Estimated by a model fitted to DFT

| compound | functional | remark | work of separation [J/m²] |
|---|---|---|---|
| Pm-3m Pd3Sn(100) on Fd-3m Ti2C(100) | surrogate r²SCAN+rVV10 | - | 3.67 |
| Fm-3m Cu(110) on Fm-3m PbTe(100) | surrogate r²SCAN+rVV10 | this method failed a lab check: work of separation | 1.36 |
| thallium hexachloroplatinate (100) with a Sr4As2O(001) overlayer | surrogate r²SCAN+rVV10 | - | 0.76 |
| NiAs(10$\bar{1}$1) on top of Ag$_{2}$F(10$\bar{1}$0) | surrogate r²SCAN+rVV10 | - | 1.74 |